# Predictions of a model fitted to DFT for possibly hypothetical materials

Al2NP in I-42d; ML-r2SCAN+rVV10; mean lattice thermal conductivity with one isotope of each element at 300 K by the Boltzmann equation in r2SCAN: 81 W/(m K)
Cu9Be3PbSb3S13 in R3c; ML-r2SCAN; mean lattice thermal conductivity with one isotope of each element at 300 K by the Boltzmann equation in r2SCAN: 0.80 W/(m K)
Ti7VO16 in Immm, at 300 K; ML-r2SCAN; isotopically pure lattice thermal conductivity: 5.0 W/(m K)
CsBe$_2$ScF$_8$ in R$\bar{3}$, no. 148, T/K = 300; ML-r2SCAN; isotopically pure lattice thermal conductivity: 1.36 W/(m K)